Rough figures, taken from calculations and perturbed at random

HZO (HfZrO4) (Pc, no. 7), complex of O-site C and H at an interstitial site, ordered alloy by approximate HSE -> binding energy (positive if they attract) (C_O(+2) + H_i(+1) → C_O–H_i(+3)) 0.64 eV
wurtzite gallium nitride (P6_3mc, no. 186), complex of Ga-site Sn and Ga-site Sn by approximate HSE -> binding energy (positive if they attract) (Sn_Ga(+1) + Sn_Ga(+1) → Sn_Ga–Sn_Ga(+2)) -0.21 eV
sapphire (alumina), complex of Al-site Ga and H at an interstitial site by approximate HSE -> binding energy (positive if they attract) (Ga_Al(0) + H_i(+1) → Ga_Al–H_i(+1)) 0.31 eV
ferroelectric orthorhombic hafnium oxide, complex of the Hf vacancy and H at an interstitial site by approximate HSE (remark: the host may rearrange around v_Hf–H_i(+2); a lower state of v_Hf–H_i(+2) may be missing; v_Hf(0) can rearrange into a lower defect; the host may rearrange around v_Hf(0); v_Hf can rearrange into a lower defect) -> binding energy (positive if they attract) (v_Hf(0) + H_i(+1) + h⁺ → v_Hf–H_i(+2)) 1.7 eV